Properties predicted by machine learning for real and hypothetical materials.

ML-r2SCAN run on trigonal EuO6SbSi [#149], temperature: 300 finished: average LTC at 300 K excluding isotope scattering, from r2SCAN Boltzmann transport calculations = 10 W m⁻¹ K⁻¹
ML-r2SCAN run on amorphous 50.4Al2O3–37.6ZrO2–12SiO2 (mol%) (remark: a learned potential made the glass) finished: static dielectric constant ε0 = 12
ML-r2SCAN+rVV10 run on amorphous 77.1SiO2–18.8CaO–4.2B2O3 (mol%) (remark: a learned potential made the glass) finished: Young's modulus of elasticity = 61 GPa
ML-r2SCAN and HSE06 run on double perovskite La2LiO6Os finished: static εr = 22
ML-r2SCAN with HSE06's shift run on amorphous In20Sn42S38 (remark: a learned potential made the glass; this method failed a lab check) finished: predicted Eg (Tauc) = 0.4 eV
ML-r2SCAN run on tetragonal Hf2MoNi [#123] finished: bulk modulus B0 = 160 GPa
ML-r2SCAN+rVV10 with HSE06 band edges run on Al (111) in contact with Li2O (111) (antifluorite structure) finished: n-type Schottky barrier height = 4.5 eV
ML-r2SCAN with HSE06 band edges run on VB2 on Si(001) (remark: this method failed a lab check) finished: n-type Schottky barrier height = 0.5 eV
ML-r2SCAN run on rhombohedral Li2O11Ta4 [#167] finished: electron band mass = 1.6 mₑ
an ML model of the study of adsorption in HSE06+D4 (starting from r2SCAN's structures) run on rhombohedral BaSe4V(0001) surface [#167] finished: energy of adsorption of H2O from the D4-corrected HSE06 hybrid functional = -0.5 eV
ML-r2SCAN with hybrid band edges run on a-Ca0.8Zr0.2O1.2 gate dielectric on InGaAs2 (remark: a learned potential made the glass; this method failed a lab check) finished: conduction band discontinuity (Ca0.8Zr0.2O1.2 relative to InGaAs2) = 2.4 eV
ML-r2SCAN run on Li2VSi6N9 [Cm] finished: effective mass of holes = 4 mₑ
ML-r2SCAN run on K in an hcp Co matrix (T = 650 K) finished: grain boundary segregation free energy = -1.7 eV
ML-r2SCAN run on orthorhombic HfTi2(111) surface [#69] finished: work function = 3.7 eV
ML-r2SCAN and HSE06 run on monoclinic CuO4Rh2 [#6] finished: static εr = 14
ML-r2SCAN, quasi-harmonic to first order run on orthorhombic As3P2Sc3 [#38] finished: average linear CTE at 300 K (r2SCAN) = 12 ppm/K
ML-HSE06 run on Ag2Cr2PS6 [P-1], F on S's site (remark: further charges may be stable) finished: (+1/0) defect level above the top of the valence band = 0.9 eV
ML-r2SCAN+rVV10 with HSE06 band edges run on cubic Lu2Ti2O7 (110) contacted by β-W (110) (remark: this method failed a lab check) finished: n-type Schottky barrier height = 0.6 eV
ML-HSE06 run on tetragonal BN2Sc [#122], N-on-Sc antisite defect (remark: further charges may be stable) finished: (+1/0) defect level above the top of the valence band = 1.5 eV
ML-r2SCAN run on Hf4AlC2 [Cmcm], (001) surface finished: surface energy = 2.1 J/m^2
ML-r2SCAN run on YPdGaSn2 [I-4m2] finished: E_form = -0.5 eV/atom
ML-r2SCAN+rVV10 run on amorphous Ge6Sb7Te87 (remark: a learned potential made the glass) finished: formation energy = 0.1 eV/atom
ML-HSE06 on a learned potential's paths run on RaNb2O6 [Pbam], O migration by the vacancy mechanism, charge: -2, path: the easiest finished: activation energy for migration = 0.6 eV
ML-r2SCAN run on orthorhombic Au3Ba25Cu2O8Se12 [#47], neutral Se vacancy, Se-rich conditions finished: E_f = 4.9 eV
ML-r2SCAN run on monoclinic CaCdHf2O6 [#11] finished: effective mass of holes = 2.1 mₑ
ML-r2SCAN with HSE06 band edges run on CaGe in contact with SiGe (001) (remark: this method failed a lab check) finished: n-type Schottky barrier height = 0.6 eV
ML-r2SCAN run on amorphous Hf62Sc17Al11Ti10 oxide (remark: a learned potential made the glass) finished: static dielectric constant ε0 = 19
ML-r2SCAN run on triclinic Cu2LiSe6Y3 [#2] finished: ion-clamped dielectric constant = 7.5
ML-r2SCAN+rVV10 run on Os(0001) on KTaO3(110) (cubic perovskite structure) (remark: this method failed a lab check) finished: ideal work of separation (W_sep) = 1.2 J/m^2
ML-r2SCAN+rVV10 with HSE06 band edges run on Bi2Se3 monolayer supported on Nb2CS2 (remark: this method failed a lab check) finished: n-type Schottky barrier height = 0.2 eV
ML-r2SCAN+D3 run on amorphous Sb8Ga11Se81 (remark: a learned potential made the glass) finished: formation energy = -0.1 eV/atom
ML-r2SCAN run on orthorhombic K3O2PSeTe(100) surface [#62] finished: ionization potential (IP) = 4.4 eV